Estimates from a network trained on simulations for possibly hypothetical materials.

Crystal, Space group, Case, Method, Remark, Result
hexagonal tin disulfide, P6_3mc, "nitrogen at the sulfur position, in the growth environment that most promotes this defect", ML-r2SCAN+rVV10 with HSE06 band edges, further charges may be stable, energy of defect formation with the Fermi level at the gap centre 3.15 eV
tetragonal Ga2GeS, I-42d, "sulfur interstitial, in the growth environment that most promotes this defect", ML-r2SCAN+rVV10 with HSE06 band edges, further charges may be stable, energy of defect formation with the Fermi level at the gap centre 2.65 eV
triclinic Al2GeO5, P-1, interstitial carbon atom, "an ML model of the study of a defect (r2SCAN, against HSE06's band edges)", further charges may be stable, "E_form (mid-gap Fermi level, growth conditions favoring the defect) 5.91 eV"
CuAlS2, I-42d, "Mg on Cu's site, in the growth that favours it most", ML-r2SCAN with HSE06 band edges, further charges may be stable, energy of defect formation with the Fermi level at the gap centre 0.80 eV
monoclinic Ba2GaGeN, P2_1/m, "potassium at the barium position, in the growth environment that most promotes this defect", ML-r2SCAN+rVV10 with HSE06 band edges, further charges may be stable, energy of defect formation with the Fermi level at the gap centre 0.74 eV
tetragonal Zn2GaVN4, I-4, "molybdenum at the vanadium position, in the growth environment that most promotes this defect", ML-r2SCAN with HSE06 band edges, further charges may be stable, energy of defect formation with the Fermi level at the gap centre -0.18 eV
tetragonal CuZn2InS4, I-42m, "fluorine at the sulfur position, in the growth environment that most promotes this defect", ML-r2SCAN with HSE06 band edges, further charges may be stable, energy of defect formation with the Fermi level at the gap centre 1.22 eV
monoclinic Sr5MgTe6, C2/m, "tellurium vacancy, in the growth environment that most promotes this defect", ML-r2SCAN+rVV10 with HSE06 band edges, further charges may be stable, energy of defect formation with the Fermi level at the gap centre 1.46 eV
triclinic Bi14MoO24, P1, interstitial nickel atom, "an ML model of the study of a defect (r2SCAN, against HSE06's band edges)", further charges may be stable, "E_form (mid-gap Fermi level, growth conditions favoring the defect) 1.04 eV"
hexagonal gallium nitride, P6_3mc, "silver at the nitrogen position, in the growth environment that most promotes this defect", ML-r2SCAN with HSE06 band edges, further charges may be stable, energy of defect formation with the Fermi level at the gap centre 5.93 eV
orthorhombic BaGaF5, P2_12_12_1, "interstitial hydrogen atom, in the growth environment that most promotes this defect", ML-r2SCAN with HSE06 band edges, further charges may be stable, energy of defect formation with the Fermi level at the gap centre 0.60 eV
monoclinic Zn3TeS2, Cc, "nitrogen at the tellurium position, in the growth environment that most promotes this defect", ML-r2SCAN with HSE06 band edges, further charges may be stable, energy of defect formation with the Fermi level at the gap centre 1.66 eV
monoclinic SnSi2As3, C2/m, antimony at the tin position, "an ML model of the study of a defect (r2SCAN+rVV10, against HSE06's band edges)", further charges may be stable, "E_form (mid-gap Fermi level, growth conditions favoring the defect) 0.68 eV"
rhombohedral Pb2SbI, R-3m, interstitial lithium atom, "an ML model of the study of a defect (r2SCAN+rVV10, against HSE06's band edges)", further charges may be stable, "E_form (mid-gap Fermi level, growth conditions favoring the defect) 0.74 eV"
tetragonal Zn3BeSe4, I-42m, "antisite selenium on the zinc sublattice, in the growth environment that most promotes this defect", ML-r2SCAN+rVV10 with HSE06 band edges, further charges may be stable, energy of defect formation with the Fermi level at the gap centre 1.88 eV
Al6HfO8(PO4)2, C2, "F on O's site, in the growth that favours it most", ML-r2SCAN with HSE06 band edges, further charges may be stable, energy of defect formation with the Fermi level at the gap centre 0.37 eV